Estimates, from a fitted model

For each compound: ML-estimated bandgap [electron volts]; ML-estimated incompressibility [GPa]
Li2TeI6 = 1.7 16
RbZrAlTe4 = 1.1 18
Cs2SiCl6 = 5.6 11
K2SrSiS4 = 4.2 28
K3Pb2Cl11 = 2.8 13
TbCu2O5 = 1.3 140
Ba2.7Ca0.3N0.94O0.04Bi = 0.8 34
Sc1.2Fe0.8O3 = 2.3 180
Hg0.75Zn0.25Te = 0.19 43
Hg2CuInSe4 (F-43m) = 0.43 53
K2Tm3CuSe6 (C2/c) = 1.9 47
Eu2SeS = 1.8 54
Be0.04Zn0.96As = 1.0 69
HoNi0.644Pd0.276Sb = 0.13 100
Er2Te1.8384Se0.6784S0.4522I0.01 = 1.2 50
FeCuNb2O7 = 1.4 130
Sb4GeSe7 (Pc) = 0.9 39
Sc6Co2H4O13 = 3.2 140
InO (F-43m) = 1.7 90
CdSb4Pb2S9 (C2/m) = 1.5 32
Mn5VN5 (Pbcm) = 1.1 140
Ga2HgSe0.12S3.88 = 2.8 47
InAl0.75Bi0.25Te3 = 1.0 25
NbTl3S4 = 2.2 23